Predictions of a model fitted to DFT for real and hypothetical materials (not calculations)

ML-r2SCAN with HSE06 band edges predicts that Si on As's site in Hf2RhIrAs2 (space group Pm) (remark: further charges may be stable) has a transition level above valence band (0/-1) of 0.00 eV.

ML-HSE06 gives Be_B in hexagonal BN (space group P6₃/mmc) (remark: further charges may be stable) a transition level above valence band (0/-1) of 0.69 eV.

ML-DD-RSH-CAM predicts that O vacancy in Cs3Bi2V3O12 (space group P63) (remark: further charges may be stable) has a transition level above valence band (0/-1) of 5.07 eV.

ML-HSE06 predicts that Li_Zn in orthorhombic As₄K₂SiZn₃ (space group C222) (remark: further charges may be stable) has a transition level above valence band (0/-1) of 0.03 eV.

ML-HSE06 predicts that W_Ta in triclinic Bi₄O₁₁Ta₂ (space group P1̄) (remark: further charges may be stable) has a transition level above valence band (0/-1) of 3.36 eV.

ML-r2SCAN with HSE06 band edges predicts that v_Ge in trigonal GeInLaO₅ (space group P3₁) (remark: further charges may be stable) has a transition level above valence band (0/-1) of 2.10 eV.

ML-HSE06 predicts that Mn vacancy in MnSe (space group F-43m) (remark: further charges may be stable) has a transition level above valence band (0/-1) of 0.93 eV.

ML-DD-RSH-CAM predicts that v_O in monoclinic Ca₄O₉Ta₂ (space group P2₁/c) (remark: further charges may be stable) has a transition level above valence band (0/-1) of 6.34 eV.